Surrogate-model predictions for possibly hypothetical materials (not simulated directly).

When amorphous B0.7Mg0.3O1.35 on monolayer MoS2 is calculated with ML-r2SCAN with hybrid band edges (remark: a learned potential made the glass; this method failed a lab check), the electron barrier is 3.34 eV.

We ran ML-r2SCAN with HSE06 band edges on a substitutional cobalt impurity at the ruthenium site in pyrite-type ruthenium diselenide (in the growth limit that most favours this defect) (remark: further charges may be stable) and found that its formation energy with Fermi level in mid gap is 0.42 eV.

We ran ML-r²SCAN on rhombohedral HfTi₃Ir₄GePd₃ [R3m, no. 160] and found that its phonon-limited resistivity at 300 K is 96 μΩ cm.

We ran ML-HSE on a-S-Ge-Ga-As (33 at.% Ge, 10 at.% Ga and 3 at.% As, balance S) (remark: a learned potential made the glass) and found that its estimated gap without tail states is 2.38 eV.

When GaAl2P3 [Cc] is calculated with ML-r²SCAN (remark: without LO-TO splitting), the highest zone-center phonon is 448 cm⁻¹.

We ran ML-r2SCAN+rVV10 with HSE06 band edges on a film of TiO₂ (100) (P4₂/mnm) on quartz-type AlAsO₄ (01-12) and found that its valence offset (film less substrate) is 1.29 eV.

When trigonal Sb₃TeSe₂ [P-3m1, no. 164] is calculated with ML-r2SCAN+rVV10, the bulk modulus is 34.2 GPa.

When monoclinic K₂SrCdSb₂ [P2₁/m, no. 11] is calculated with ML-r2SCAN+rVV10, the hole mass is 0.62 m_e.

When orthorhombic Fe₃GeIr₄Pd₁₂ [Imm2, no. 44] is calculated with ML-r²SCAN, the bulk modulus is 212 GPa.

We ran ML-r²SCAN on triclinic SrHgAs₂O₇ [P-1, no. 2] and found that its formation energy is -1.67 eV per atom.

We ran ML-r²SCAN on triclinic Si₄B₄O₇N₄H₂ [P-1, no. 2] and found that its hole mass is 3.7 m_e.

We ran ML-r2SCAN with HSE06 band edges on the 4H-SiC (000-1)–TaIr₃ interface (remark: this method failed a lab check) and found that its electron barrier is 1.08 eV.

When rhombohedral Y₂MgZn₁₆ [R3m, no. 160] is calculated with ML-r²SCAN, the plasma frequency is 4.24 eV.

When monoclinic Fe₃(AsO₄)₂·4H₂O [P2₁/c, no. 14] is calculated with ML-r2SCAN+U, the electron effective mass is 0.51 electron masses.

When PbYbAgSe3 [Cmcm] is calculated with ML-r²SCAN, the formation energy is -1.01 eV per atom.

We ran ML-r2SCAN with HSE06 band edges on the Si (100)–ScB₁₂ interface (remark: this method failed a lab check) and found that its electron barrier is 0.33 eV.

When SrGeTe2 [R-3m] is calculated with ML-r²SCAN, the shear modulus is 24.8 GPa.

We ran ML-r2SCAN+rVV10 on the orthorhombic SrAg₂SiS₄(010) surface [I222, no. 23] and found that its ionization energy is 5.39 eV.

We ran ML-r²SCAN on monoclinic NaGaTeS [Cc, no. 9] (temperature: 300 K) and found that its isotopically pure lattice thermal conductivity is 1.19 W/(m K).

When Sc solute in Au at 550 K is calculated with ML-r²SCAN, the free energy of segregation to grain boundaries is -0.16 eV.

We ran ML-r2SCAN with hybrid band edges on amorphous ErAlO3 on GaN (remark: a learned potential made the glass; this method failed a lab check; 4f levels left out) and found that its electron barrier is 1.92 eV.

We ran ML-r2SCAN+rVV10 on the monoclinic InSb₃O₆(001) surface [P2₁, no. 4] and found that its ionization energy is 5.71 eV.

When the neutral iridium vacancy in cubic Sr₂Ir₃O₉ [I23, no. 197] (Ir-rich chemical potentials) is calculated with ML-r²SCAN, the formation energy is 3.97 eV.

We ran ML-r2SCAN with HSE06 band edges on a substitutional silver impurity at the boron site in orthorhombic BeInBO₄ [Cmcm, no. 63] (remark: further charges may be stable) and found that its transition level above valence band (0/-1) is 2.21 eV.